However they are worded, all statements below give machine-learned estimates of the named method's results, not calculations or measurements. Some random noise has been added.

Applied to the H interstitial paired with a single Mn interstitial at nearest-neighbour distance in Si (remark: all defects neutral), estimated HSE06 gives the pair binding energy as about 1.71 eV.
For the impurity-modified work of separation for Cd(0001)/molybdenum disilicide-type MoSi2(110) with an amount of C equivalent to 0.57 ML between film and substrate (remark: not checked against measurements), the estimated r2SCAN value is about 1.28 J/m2.
The estimated HSE06 result for the defect-pair binding energy of Bi on a host lattice site and the Si_Ge substitutional defect in adjacent positions in the Ge lattice (remark: all defects neutral) is about 0.3 eV.
The estimated HSE06 number for the neutral-state binding energy of the Mo_Al substitutional defect immediately neighbouring interstitial Ru in zinc-blende AlAs is about 1.2 eV.
Within estimated HSE06, the trapping energy (energy released when the neutral cluster binds one more neutral interstitial) for the complex formed when an extra Cr atom between lattice sites joins a complex of one vacancy and four C on adjoining lattice sites in germanium comes to 3.50 eV.
The association energy (energy released on pairing, with all species neutral) obtained with estimated HSE06 for a defect pair in wurtzite GaN with interstitial Nb next to Ag occupying one Ga site is 5.3 eV.
Going by estimated r2SCAN, the dopant segregation energy (positive if the dopant prefers the semiconductor interior to every interface site) for a substitutional S atom at the plane of contact between ZrVSi and Ge(110) (remark: an idealized interface) should be -3.3 eV.
With estimated r2SCAN, the best-site segregation energy for the LaSi2/SiGe(001) interface with a single Mo interstitial (remark: an idealized interface) is -1.6 eV.
For the pair binding energy (neutral charge states, negative if unbound) for a pair of adjacent defects in HfO2 (P21/c) comprising a single Co atom replacing Hf and the N-on-O substitution, the estimated HSE06 value is 0.8 eV.
